Sc2O3(110) (Ia-3) on CaCd2As2(0001) (P-3m1) by ML-r2SCAN+rVV10 (remark: this method failed a lab check) → work per unit area to separate the interface into two free surfaces 0.84 J/m2
SrF2(110) (Fm-3m) on CuCrO2(01-12) (R-3m) by ML-r2SCAN+rVV10 (remark: this method failed a lab check) → work per unit area to separate the interface into two free surfaces 0.74 J/m2
C(0001) (P6_3/mmc) on MgI2(0001) (P-3m1) by ML-r2SCAN+rVV10 (remark: this method failed a lab check) → work per unit area to separate the interface into two free surfaces 0.25 J/m2
Pt2Ge3(001) (Pnma) on Cu3Sn(001) (Pmmn) by ML-r2SCAN+rVV10 (remark: this method failed a lab check) → work per unit area to separate the interface into two free surfaces 1.85 J/m2
PbSe(111) (Fm-3m) on Ge2Sb2Te5(0001) (P-3m1) by ML-r2SCAN+rVV10 (remark: this method failed a lab check) → work per unit area to separate the interface into two free surfaces 0.32 J/m2
Ge2ON2(110) (Cmc2_1) on CuGaSe2(110) (I-42d) by ML-r2SCAN+rVV10 (remark: this method failed a lab check) → work per unit area to separate the interface into two free surfaces 1.01 J/m2
P-62m Pt2Ge(10-10) on P42/mnm MnF2(110) by ML-r2SCAN+rVV10 (remark: this method failed a lab check) → work per unit area to separate the interface into two free surfaces 0.73 J/m2
Na3OCl(100) (Pm-3m) on HgCdTe2(112) (P-4m2) [zincblende (110)] by ML-r2SCAN+rVV10 (remark: this method failed a lab check) → work per unit area to separate the interface into two free surfaces 0.79 J/m2
TaN(10-10) (P-6m2) on Cr3C2(001) (Pnma) by ML-r2SCAN+rVV10 (remark: this method failed a lab check) → work per unit area to separate the interface into two free surfaces 3.82 J/m2
Pm-3m RbAu(110) on F-43m ZnTe(110) by ML-r2SCAN+rVV10 (remark: this method failed a lab check) → work per unit area to separate the interface into two free surfaces 0.60 J/m2
TiB2(0001) (P6/mmm) on MgSc2S4(110) (Fd-3m) by ML-r2SCAN+rVV10 (remark: this method failed a lab check) → work per unit area to separate the interface into two free surfaces 2.15 J/m2
LiCl(100) (Fm-3m) on CdS(110) (F-43m) by ML-r2SCAN+rVV10 (remark: this method failed a lab check) → work per unit area to separate the interface into two free surfaces 0.25 J/m2
Pm-3m SrTiO3(100) on R-3m Sb2Te2Se(0001) by ML-r2SCAN+rVV10 (remark: this method failed a lab check) → work per unit area to separate the interface into two free surfaces 0.40 J/m2
ThTe(100) (Pm-3m) on NaRhO2(0001) (R-3m) by ML-r2SCAN+rVV10 (remark: this method failed a lab check) → work per unit area to separate the interface into two free surfaces 1.06 J/m2
Pnma PtSi(011) on P-4m2 InGaP2(100) [zincblende (110)] by ML-r2SCAN+rVV10 (remark: this method failed a lab check) → work per unit area to separate the interface into two free surfaces 1.52 J/m2
Fe3Si(111) (Fm-3m) on RbHoO2(10-14) (R-3m) by ML-r2SCAN+rVV10 (remark: this method failed a lab check) → work per unit area to separate the interface into two free surfaces 1.44 J/m2
Ir(110) (Fm-3m) on YFeO3(100) (Pnma) by ML-r2SCAN+rVV10 (remark: this method failed a lab check) → work per unit area to separate the interface into two free surfaces 2.23 J/m2
Sr(0001) (P6_3/mmc) on CaMg2N2(0001) (P-3m1) by ML-r2SCAN+rVV10 (remark: this method failed a lab check) → work per unit area to separate the interface into two free surfaces 0.57 J/m2
R-3m CaCN2(11-20) on Cmme Pb2OClF(001) by ML-r2SCAN+rVV10 (remark: this method failed a lab check) → work per unit area to separate the interface into two free surfaces 0.70 J/m2
GaN(0001)B (P6_3mc) on TaNi2(001) (I4/mmm), lattice match 2 by ML-r2SCAN+rVV10 (remark: this method failed a lab check) → work per unit area to separate the interface into two free surfaces 4.22 J/m2
NdCd(100) (Pm-3m) on SrN2O6(100) (Pa-3) by ML-r2SCAN+rVV10 (remark: this method failed a lab check) → work per unit area to separate the interface into two free surfaces 4.73 J/m2
MgF2(101) (P4_2/mnm) on CdCN2(01-12) (R-3m), lattice match 2 by ML-r2SCAN+rVV10 (remark: this method failed a lab check) → work per unit area to separate the interface into two free surfaces 0.56 J/m2
SrO2(001) (I4/mmm) on FeAs2(101) (Pnnm) by ML-r2SCAN+rVV10 (remark: this method failed a lab check) → work per unit area to separate the interface into two free surfaces 1.03 J/m2
YSi2(10-11) (P6/mmm) on CuSbS2(001) (Pnma) by ML-r2SCAN+rVV10 (remark: this method failed a lab check) → work per unit area to separate the interface into two free surfaces 0.87 J/m2
Ca3Ti2O7(110) (Cmc2_1) on BaCu2Se2(100) (Pnma) by ML-r2SCAN+rVV10 (remark: this method failed a lab check) → work per unit area to separate the interface into two free surfaces 1.02 J/m2
WSi2(001) (I4/mmm) on NbIr(110) (P4/mmm) by ML-r2SCAN+rVV10 (remark: this method failed a lab check) → work per unit area to separate the interface into two free surfaces 4.93 J/m2
AgBr(100) (Fm-3m) on TiC(100) (Fm-3m) by ML-r2SCAN+rVV10 (remark: this method failed a lab check) → work per unit area to separate the interface into two free surfaces 0.89 J/m2
Pm-3m TiTc(110) on C2/m AlNbO4(110) by ML-r2SCAN+rVV10 (remark: this method failed a lab check) → work per unit area to separate the interface into two free surfaces 2.02 J/m2
LiCoO2(0001) (R-3m) on AgCl(110) (Fm-3m) by ML-r2SCAN+rVV10 (remark: this method failed a lab check) → work per unit area to separate the interface into two free surfaces 0.90 J/m2
Cmcm MgTi2O5(001) on P-3m1 Pr2O2Se(0001) by ML-r2SCAN+rVV10 (remark: this method failed a lab check) → work per unit area to separate the interface into two free surfaces 1.39 J/m2
NbRh3(110) (Pm-3m) on InN(0001)A (P6_3mc) by ML-r2SCAN+rVV10 (remark: this method failed a lab check) → work per unit area to separate the interface into two free surfaces 3.46 J/m2
Ir3Si4(100) (Pnma) on Ir(100) (Fm-3m) by ML-r2SCAN+rVV10 (remark: this method failed a lab check) → work per unit area to separate the interface into two free surfaces 5.10 J/m2